Properties predicted by machine learning for real and hypothetical materials (not first-principles results)

* Nb2Mn9Al (P4/mmm): ML-DFT-r2SCAN imaginary part of the interband dielectric function at 0.75 eV 45.2
* PrRu2B2 (Fddd): ML-DFT-r2SCAN imaginary part of the interband dielectric function at 0.75 eV 25.6
* Sc5Co4Al (P4/mmm): ML-DFT-r2SCAN imaginary part of the interband dielectric function at 0.75 eV 27.0
* Ba3MgZn2 (P4/mmm): ML-DFT-r2SCAN imaginary part of the interband dielectric function at 0.75 eV 33.8
* BaPd2Ag2 (I4/mmm): ML-DFT-r2SCAN imaginary part of the interband dielectric function at 0.75 eV 20.4
* Mg8Pd2Sn (C2/m): ML-DFT-r2SCAN imaginary part of the interband dielectric function at 0.75 eV 66
* HfTaGaC (P63mc): ML-DFT-r2SCAN imaginary part of the interband dielectric function at 0.75 eV 28.2
* Ta2InSbPd6Rh6 (Cccm): ML-DFT-r2SCAN imaginary part of the interband dielectric function at 0.75 eV 46.2
* La3Rh2Zn4 (C2/m): ML-DFT-r2SCAN imaginary part of the interband dielectric function at 0.75 eV 58
* ZrRuIrSi2 (I-4m2): ML-DFT-r2SCAN imaginary part of the interband dielectric function at 0.75 eV 25.4
* CaPt4Ga6 (P-6m2): ML-DFT-r2SCAN imaginary part of the interband dielectric function at 0.75 eV 72
* Sr6Ca4AlRe5Rh (P-42m): ML-DFT-r2SCAN imaginary part of the interband dielectric function at 0.75 eV 34.4
* MnRu5Ir6 (Cmmm): ML-DFT-r2SCAN imaginary part of the interband dielectric function at 0.75 eV 131
* TaCo2Cu (P4/mmm): ML-DFT-r2SCAN imaginary part of the interband dielectric function at 0.75 eV 21.5
* Sc8In3Ga9Pt8 (C2/m): ML-DFT-r2SCAN imaginary part of the interband dielectric function at 0.75 eV 33.9
* Sc2Zn3Zr (P4/mmm): ML-DFT-r2SCAN imaginary part of the interband dielectric function at 0.75 eV 21.4